Learned estimates of DFT results for known or invented materials:

compound	functional	electron barrier [eV]
K(110)/NaTaO3(120) interface	ML-r2SCAN+rVV10 with HSE06 band edges	-0.43